Wherever a method is named below, the value is a machine-learned estimate of what it would give, not a calculation or measurement. Some random noise has been added.

The ML-predicted r2SCAN value of the segregation energy (best interface site versus semiconductor bulk, negative values favour pile-up) for the Na/Si(001) heterointerface hosting interstitial O (remark: an idealized interface) is about -1.68 eV.
Here the interfacial work of separation (both surfaces relaxed, impurity retained by the one that binds it more strongly) for an interface holding Cl at an areal density of 9.8 nm^-2 between Ir(111) and scheelite-type CaWO4(001) (remark: not checked against measurements) is given by ML-predicted r2SCAN as 0.1 J/m2.
As for the CaBi2 (relaxed from COD 7226121)/Si(001) interface with the S-on-Si substitution (remark: an idealized interface), the interfacial dopant segregation energy with ML-predicted r2SCAN comes out at -3.14 eV.
The value we adopt for the ML-predicted HSE06 interstitial-to-cluster binding energy of the defect in Ge (Fd-3m) made by adding an extra Cr atom between lattice sites to a vacant site bordered by two Mg in substitutional positions (remark: all defects neutral) is 2.0 eV.
The pair binding energy (neutral charge states, negative if unbound) for a defect pair in Si with B substituting for Si next to Al occupying one Si site, according to ML-predicted HSE06, is 0.32 eV.
In ML-predicted r2SCAN, the relaxed work of separation (impurity left on the energetically preferred surface) associated with the Cu3Au(111)/TiSi2(111) (C49 structure) stack with Mn at a dose of 2.2e14 cm^-2 between the layers (remark: not checked against measurements) is 2.2 J/m2.
System: the AlP2V cluster in Si (Fd-3m); functional: ML-predicted HSE06; full dissociation energy (cost of separating the cluster into a vacancy and individual dopants, all neutral): 4.6 eV.
In this work, the defect-defect binding energy for Ni at an interstitial site next to Zr at an interstitial site in InP (F-43m) (remark: all defects neutral) at the ML-predicted HSE06 level is 1.1 eV.
In ML-predicted r2SCAN+rVV10, the separation energy per unit area (after relaxation, impurity kept on the side that minimizes the energy) associated with Ni(111) on ZrO2(100) (polar orthorhombic hafnia structure) with an amount of H equivalent to 0.40 ML trapped beneath the film (remark: this method failed a lab check: a work of adhesion's change between two substrates) is about 1.0 J/m².
With exchange and correlation described by ML-predicted r2SCAN, the segregation energy (negative when the best interface site is more stable than a site inside the semiconductor) for the Bi-on-Ge substitution at the buried interface of W-covered Ge(111) (remark: an idealized interface) is -1.30 eV.
The pair binding energy (energy of the isolated neutral defects minus that of the neutral pair) that ML-predicted HSE06 assigns to monolayer MoSe2 with Re at a site normally held by Mo sitting right next to one Cr atom adsorbed on the sheet is about 1.2 eV.
